These calculated values have been blurred a little, so none is exact

compound & case & theory & result \\
\hline
α-quartz silica & pair made of a Ge substitutional on Si and a S substitutional on O (Ge$_{Si}$–S$_{O}$) & approximate HSE06 & pair binding energy for Ge$_{Si}$[0] + S$_{O}$[0] → (Ge$_{Si}$–S$_{O}$)[0] (energy cost of separating the pair) 0.65 eV \\
4H-silicon carbide & pair made of a P substitutional on Si and a C interstitial (P$_{Si}$–C$_{i}$) & approximate HSE06 & pair binding energy for P$_{Si}$[+] + C$_{i}$[+] → (P$_{Si}$–C$_{i}$)[2+] (energy cost of separating the pair) -0.48 eV \\